Estimates for ideal, clean interfaces

Q: What does estimated r²SCAN+rVV10 give for Pm-3m TiIr3(100) on P6/mmm ScB2(11-20)?
A: The work of separation (WoS) is 5.12 J m-2.

Task: estimate the estimated r²SCAN+rVV10 result for cubic Au(100) on a hexagonal BaAg5(0001) substrate.
Answer: work of separation (WoS) 2.43 J m-2

Task: estimate the estimated r²SCAN+rVV10 result for Cmcm ScGe2(010) on P-3m1 AgScSe2(10-12) (remark: this method failed a lab check: work of separation).
Answer: work of separation (WoS) 1.47 J m-2

Q: What does estimated r²SCAN+rVV10 give for the CuZn(110)–Nb2C(01−11) interface (remark: this method has passed no lab check, and failed one on pairs that react)?
A: The interfacial cleavage energy is 2.99 J m-2.